Predictions of a model fitted to DFT (not first-principles results):

Q: What does ML-r2SCAN + SOC give for Pb<sub>6</sub>(BSb<sub>4</sub>O<sub>16</sub>)(SbO<sub>4</sub>) (P-4, tetragonal)?
A: The valence-band spin-splitting energy is 0.6 meV.

Task: estimate the ML-r2SCAN+rVV10 result for bcc V(100) on an α-Pt<sub>2</sub>Si(101) substrate.
Answer: work function difference (V minus Pt<sub>2</sub>Si) -1.2 eV

Q: What does ML-r2SCAN+rVV10 give for Sc<sub>2</sub>GaAs<sub>2</sub> (P4/mbm, tetragonal)?
A: The cohesive energy per atom is 4.5 eV atom⁻¹.

Q: What does ML-r2SCAN meta-GGA give for Ca<sub>3</sub>Mg<sub>3</sub>Ag<sub>2</sub>O<sub>8</sub> (P-42m, tetragonal)?
A: The lattice vibrational free energy at 100 K is 56 meV per atom.